These calculated values have been blurred a little, so none is exact.

The approximate HSE06 + spin-orbit coupling data give the ΔEc (In₀.₃₇₅Ga₀.₆₂₅As relative to AlAs₀.₈₁₂₅Sb₀.₁₈₇₅) for an AlAs₁₋ₓSbₓ (x = 0.1875)/InₓGa₁₋ₓAs (x = 0.375) heterostructure (substrate: In₀.₃₁₂₅Ga₀.₆₈₇₅As(001)) as about -0.4 eV.
Applied to a Sn-on-In substitution complexed with a Si-on-Ga substitution (Sn_In–Si_Ga) in GaInO₄Zn (No. 10, an ordered alloy), approximate HSE06 gives the pair binding energy (Fermi level in the middle of the gap, energy released on pairing) as -0.33 eV.
For the ΔE_seg (GaAs bulk → interface) for substitutional P on the As site at the Al₀.₂₅Ga₀.₇₅As/GaAs(001) interface (0.78×10¹⁴ per cm²), the approximate r2SCAN value is -0.09 eV.
The approximate HSE06 value of the (3+/5+) thermodynamic transition level above the valence band edge for a Ti-on-Hf substitution complexed with a N-on-O substitution (Ti_Hf–N_O) in ordered Hf₀.₅Zr₀.₅O₂ (No. 7, an ordered alloy) (remark: the host may rearrange around N_O–Ti_Hf(+5)) is about 1.43 eV.
The pair binding energy (Fermi level at the conduction band minimum, energy released on pairing) obtained with approximate HSE06 for an O interstitial complexed with a Ga-on-In substitution (Oᵢ–Ga_In) in bixbyite In₂O₃ is 0.27 eV.
In approximate HSE06, the relative energy (Ge site in the 2nd atomic layer of Si₀.₅Ge₀.₅ vs. main interface site) associated with Mg substituting for Ge or Si at the Si₀.₅Ge₀.₅/Si(001) heterointerface (1.69×10¹⁴ per cm²) (remark: the alloy is an ordered stand-in) is 0.15 eV.
Modelling migration of the Ge_Al–V_Al pair in Al with approximate r2SCAN, one finds that the E_form(vacancy) is 1.22 eV.
